Neural-network predictions for materials that may not exist.

compound & theory & remark & ρ [g/cc] \\
\hline
amorphous Ag5Ge8Se11Te76 & ML-r2SCAN+rVV10 & a learned potential made the glass & 5.73 \\
amorphous HfSrYOxNy (Hf:Sr:Y = 67:28:5, O:N = 93:7) & ML-r2SCAN+rVV10 & a learned potential made the glass & 7.75 \\
amorphous Ge0.52Zn0.48O1.52 & ML-r2SCAN+rVV10 & a learned potential made the glass & 4.84 \\
amorphous As86Si14 oxide & ML-r2SCAN+rVV10 & a learned potential made the glass & 3.84 \\
amorphous La0.78Zr0.11Ba0.11O1.5 & ML-r2SCAN+rVV10 & a learned potential made the glass & 6.00 \\
amorphous Nb6P12Ti82 & ML-r2SCAN & a learned potential made the glass & 4.85 \\
amorphous W47Al42Nb11 & ML-r2SCAN & a learned potential made the glass & 11.19 \\
amorphous SiYSrMgOxNy (Si:Y:Sr:Mg = 45:27:24:4, O:N = 58:42) & ML-r2SCAN+rVV10 & a learned potential made the glass & 4.01 \\